Output of a DFT surrogate (not simulated directly).

- Ni3Os on amorphous HfO2: ML-r2SCAN meta-GGA (remark: a learned potential made the glass; this method failed a lab check) effective work function (EWF) 4.3 eV
- Os3Ti on amorphous HfO2: ML-r2SCAN meta-GGA (remark: a learned potential made the glass; this method failed a lab check) effective work function (EWF) 4.1 eV
- crystalline HfTaC2 on an a-ZrO2 substrate: ML-r2SCAN meta-GGA (remark: a learned potential made the glass; this method failed a lab check) effective work function (EWF) 3.8 eV
- largely disordered CoZr on amorphous ZrO2 with 2 O/nm² between them: ML-r2SCAN meta-GGA (remark: a learned potential made the glass; this method failed a lab check) effective work function (EWF) 3.6 eV
- crystalline Hf3PtC4 on amorphous ZrO2: ML-r2SCAN meta-GGA (remark: a learned potential made the glass; this method failed a lab check) effective work function (EWF) 4.3 eV
- Pt3W on an a-SiO2 substrate: ML-r2SCAN meta-GGA (remark: a learned potential made the glass; this method failed a lab check) effective work function (EWF) 4.9 eV
- largely disordered Ca3Al on an a-HfSiO4 substrate: ML-r2SCAN meta-GGA (remark: a learned potential made the glass; this method failed a lab check) effective work function (EWF) 3.6 eV
- Pt3Ta on an a-Al2O3 substrate: ML-r2SCAN meta-GGA (remark: a learned potential made the glass; this method failed a lab check) effective work function (EWF) 4.8 eV
- crystalline VGaC2 on an a-HfO2 substrate, with 7 O/nm² at the interface: ML-r2SCAN meta-GGA (remark: a learned potential made the glass; this method failed a lab check) effective work function (EWF) 4.4 eV
- crystalline AlHf on an a-Al2O3 substrate: ML-r2SCAN meta-GGA (remark: a learned potential made the glass; this method failed a lab check) effective work function (EWF) 3.7 eV
- AgMo on amorphous ZrO2: ML-r2SCAN meta-GGA (remark: a learned potential made the glass; this method failed a lab check) effective work function (EWF) 3.9 eV
- Au3Ti on an a-Al2O3 substrate, with 4.5 O/nm² at the interface: ML-r2SCAN meta-GGA (remark: a learned potential made the glass; this method failed a lab check) effective work function (EWF) 5.1 eV
- crystalline W3TaCr4 on an a-HfO2 substrate, with 4.5 O/nm² at the interface: ML-r2SCAN meta-GGA (remark: a learned potential made the glass; this method failed a lab check) effective work function (EWF) 4.2 eV
- MoZr on an a-HfSiO4 substrate: ML-r2SCAN meta-GGA (remark: a learned potential made the glass; this method failed a lab check) effective work function (EWF) 3.9 eV
- CaCu on amorphous Al2O3: ML-r2SCAN meta-GGA (remark: a learned potential made the glass; this method failed a lab check) effective work function (EWF) 3.3 eV
- crystalline Zr3AlC4 on an a-Al2O3 substrate: ML-r2SCAN meta-GGA (remark: a learned potential made the glass; this method failed a lab check) effective work function (EWF) 3.5 eV
- IrCr on an a-Al2O3 substrate: ML-r2SCAN meta-GGA (remark: a learned potential made the glass; this method failed a lab check) effective work function (EWF) 4.6 eV
- HfW on amorphous HfO2: ML-r2SCAN meta-GGA (remark: a learned potential made the glass; this method failed a lab check) effective work function (EWF) 3.5 eV
- TlW on amorphous ZrO2: ML-r2SCAN meta-GGA (remark: a learned potential made the glass; this method failed a lab check) effective work function (EWF) 4.0 eV
- crystalline Hf3Zr on an a-HfSiO4 substrate: ML-r2SCAN meta-GGA (remark: a learned potential made the glass; this method failed a lab check) effective work function (EWF) 3.9 eV
- W3Ru on an a-Al2O3 substrate: ML-r2SCAN meta-GGA (remark: a learned potential made the glass; this method failed a lab check) effective work function (EWF) 4.2 eV
- Y3Ir on an a-HfO2 substrate, with 2 O/nm² at the interface: ML-r2SCAN meta-GGA (remark: a learned potential made the glass; this method failed a lab check) effective work function (EWF) 3.3 eV
- largely disordered Pb3Ti on an a-ZrO2 substrate, with 7 O/nm² at the interface: ML-r2SCAN meta-GGA (remark: a learned potential made the glass; this method failed a lab check) effective work function (EWF) 4.3 eV
- Pb3Ta on an a-Al2O3 substrate, with 2 O/nm² at the interface: ML-r2SCAN meta-GGA (remark: a learned potential made the glass; this method failed a lab check) effective work function (EWF) 4.3 eV